# ML estimates

Calculations on P-4m2 Si3Ge(112) [diamond structure (110)] on P3221 SiO2(10-10) with ML-r2SCAN+rVV10 (remark: this method failed a lab check) yield a work of separation of 2.6 J/m².
With ML-r2SCAN+rVV10, we obtain for the Mg<sub>2</sub>GeO<sub>4</sub>(110) (Fd-3m)/Zr<sub>5</sub>Te<sub>4</sub>(110) (I4/m) interface (remark: this method failed a lab check) a work of separation of 1.6 J/m².
With ML-r2SCAN+rVV10, we obtain for the ScPtSb(110) (F-43m)/CaO(100) (Fm-3m) interface (remark: this method failed a lab check) a work of separation of 0.9 J/m².
With ML-r2SCAN+rVV10, we obtain for the Bi(0001) (R-3m)/BaZnF<sub>4</sub>(010) (Cmc2<sub>1</sub>) interface (remark: this method failed a lab check) a work of separation of 0.3 J/m².